Surrogate-model predictions

Calculations on Pm-3m TmAu(111) on P63/mmc AuSn(10-10) with surrogate r2SCAN+rVV10 yield a work of separation of 2.3 J m-2.
With surrogate r2SCAN+rVV10, we obtain for an orthorhombic Sr2Ta2O7 (010)/cubic MgAl2O4 (100) stack a work of separation of 1.08 J m-2.
Calculations on a cubic PrB6 (111)/trigonal Sc2C (0001) stack with surrogate r2SCAN+rVV10 yield a work of separation of 2.85 J m-2.
Calculations on a cubic NiSi2 (111)/cubic Pt (110) stack with surrogate r2SCAN+rVV10 yield a work of separation of 4.44 J m-2.
Calculations on a hexagonal BeO (10-10)/cubic CsH (100) stack with surrogate r2SCAN+rVV10 yield a work of separation of 0.59 J m-2.
With surrogate r2SCAN+rVV10, we obtain for a monoclinic NbSb2 (20-1)/cubic Bi2Ru2O7 (100) stack a work of separation of 1.32 J m-2.
With surrogate r2SCAN+rVV10, we obtain for La (111) in contact with Zr-terminated ZrB2 (0001) (aluminium diboride type) (remark: this method has passed no lab check, and failed one on pairs that react) a work of separation of 2.65 J m-2.
Calculations on P21/m PbTi3O7(001) on Ibam Ba2ZnAs2(110) with surrogate r2SCAN+rVV10 yield a work of separation of 0.94 J m-2.
Calculations on P63/mmc Hf(10-10) on R3m Sb2TeSe2(0001) with surrogate r2SCAN+rVV10 (remark: this method failed a lab check: work of separation) yield a work of separation of 2.41 J m-2.
Calculations on a trigonal TiTe2 (0001)/hexagonal Tm (0001) stack with surrogate r2SCAN+rVV10 yield a work of separation of 2.04 J m-2.
With surrogate r2SCAN+rVV10, we obtain for Ir(111) on Si-ended Ti3SiC2(0001) (312 MAX structure) (remark: this method has passed no lab check, and failed one on pairs that react) a work of separation of 4.93 J m-2.
Calculations on a rhombohedral RbTmO2 (10-14)/monoclinic Ba2TiO4 (10-1) stack with surrogate r2SCAN+rVV10 yield a work of separation of 0.92 J m-2.
Calculations on an orthorhombic BaCu2Se2 (001)/tetragonal LaCuOSe (101) stack with surrogate r2SCAN+rVV10 yield a work of separation of 1.57 J m-2.
With surrogate r2SCAN+rVV10, we obtain for I4/mmm Pt2Si(101) on Cmcm HfSi2(021) a work of separation of 2.5 J m-2.
With surrogate r2SCAN+rVV10, we obtain for I41/a AgTcO4(001) on R-3c Ga2O3(01-12) a work of separation of 1.32 J m-2.
With surrogate r2SCAN+rVV10, we obtain for a hexagonal TaB2 (10-11)/cubic HfMo2 (110) stack a work of separation of 4.41 J m-2.